Crystal & Symmetry & Theory & Predicted energy band gap [eV] \\
\hline
Bi$_8$CaMg$_3$Sn$_{20}$ & Immm, no. 71 & ML-r²SCAN & 0.00 \\